Properties predicted by machine learning.

A dilute S solute in α-chromium metal was studied in ML-r2SCAN, where its heat of solution ΔH_sol from the pure element equals 1.3 eV.
Within ML-r2SCAN, ZrAg2Zn (space group No. 216) is found to have a Drude plasma frequency of 3.9 eV.
Within ML-r²SCAN with HSE06 band edges, a HfRh3/GaN (10-10) stack (remark: this method failed a lab check) is found to have an electron Schottky barrier of 1.2 eV.
Tc4Ir2Rh3C3 (space group No. 166) was studied in ML-r2SCAN, where its Drude plasma frequency equals 5.9 eV.
Within ML-r2SCAN, a ScSi/ZnSe (110) stack is found to have a specific interfacial energy of -0.9 J/m2.
the β-(AlxIn1−x)2O3 (x = 0.75)/β-Al0.25In0.25Ga1.5O3 interface (substrate: β-In0.25Ga1.75O3(001)) was studied in an ML model of a dielectric-dependent hybrid+SOC (remark: this method failed a lab check), where its barrier height for electrons going from β-Al1.5In0.5O3 to β-Al0.25In0.25Ga1.5O3 equals -0.8 eV.
Within ML-r²SCAN+rVV10, Fr(NH3)2NH2 (space group No. 20) is found to have an effective hole mass of 6 m₀.
Within ML-r2SCAN, NaLi2PO4 (space group No. 31) is found to have an effective hole mass of 7 m₀.
Within ML-HSE06, B2O2S (21-31) (space group No. 155) (from the bulk band edges) is found to have an ionization potential of 7.5 eV.
Within ML-r2SCAN, La3NiGa3 (space group C2/m) is found to have a Drude plasma frequency of 2.1 eV.
Within ML-r²SCAN+U, MnV2AsW3S8O6 (space group No. 44) is found to have a bulk modulus of 47 GPa.
Within ML-r2SCAN, LaY2Pd3Pt (space group No. 70) is found to have a bulk modulus of 91 GPa.
R-3c TeO3(01-12) on Fd-3m Si(111) was studied in ML-r²SCAN+rVV10 with HSE06 band edges, where its barrier height for holes going from TeO3 to Si equals -2.5 eV.
Within ML-r2SCAN, AlSnTaO6 (space group Pnc2) is found to have an estimated bandgap of 3.6 eV.
La2Zn2Al (space group No. 12) was studied in ML-r²SCAN+rVV10, where its estimated bandgap equals 0.0 eV.
CsAgSiTe3 (space group Cmcm) was studied in ML-r²SCAN and r²SCAN+rVV10, where its high-frequency dielectric constant equals 6.7.
amorphous (B2O3)0.56(Al2O3)0.44 was studied in ML-r²SCAN+rVV10 (remark: a learned potential made the glass), where its mass density ρm equals 2.4 g/cm³.
Pd6AgAu (space group No. 123) was studied in ML-HSE06, where its estimated bandgap equals 0.0 eV.
Within ML-r²SCAN+rVV10, orthorhombic Ta5B6 (010) grown on CsCl-type TlCl (110) (remark: this method failed a lab check) is found to have a work of separation (WoS) of 1.2 J/m2.
apatite-type Ba2La3Si3O12F was studied in ML-HSE06, where its high-frequency dielectric constant equals 3.2.
Within ML-r2SCAN, MnGa14Au (space group No. 123) is found to have a Drude plasma frequency of 6.5 eV.
SiO2/HfO2 (amorphous, oxide dipole layer with Gd/Ti = 75/25) was studied in ML-r2SCAN (remark: a learned potential made the glass; this method failed a lab check; the HfO2 is largely crystalline), where its change in threshold voltage equals -0.32 V.
Cr (110) on a LiGaO2 (100) substrate was studied in ML-r²SCAN+rVV10 with HSE06 band edges, where its electron Schottky barrier equals 1.1 eV.
Within ML-r2SCAN, Li8SnO6 (space group R-3) is found to have a modulus of rigidity of 67 GPa.
Fm-3m NbC(100) on P-3m1 SrMg2N2(10-11) was studied in ML-r²SCAN+rVV10 with HSE06 band edges (remark: this method failed a lab check), where its electron Schottky barrier equals 1.5 eV.
Within ML-r²SCAN with HSE06 band edges, a LaPt2/CdSe (0001) stack (remark: this method failed a lab check) is found to have an electron Schottky barrier of -0.5 eV.
Within ML-HSE06+D3, NaCuSnTeSe (space group Pnma) is found to have an estimated bandgap of 1.2 eV.
Within ML-r2SCAN, Cu5SiAsS7 (space group P21) is found to have a high-frequency dielectric constant of 10.
Within ML-r2SCAN, amorphous Ir53W18Cr5B24 (remark: a learned potential made the glass) is found to have a mass density ρm of 16.2 g/cm³.
CsAl(PO4)F (space group No. 15) was studied in ML-r2SCAN, where its static relative permittivity equals 6.5.
Within ML-r²SCAN+rVV10, 2L-NbCrSe4 (remark: this method failed a lab check) is found to have a reversible work of separation per unit interface area of 0.35 J/m2.
the AlxGa1−xSb (x = 0.4375)/In0.25Al0.75As0.5Sb0.5 interface (substrate: GaSb(001)) was studied in ML-HSE06+SOC (remark: this method failed a lab check), where its barrier height for holes going from Al0.4375Ga0.5625Sb to In0.25Al0.75As0.5Sb0.5 equals 0.4 eV.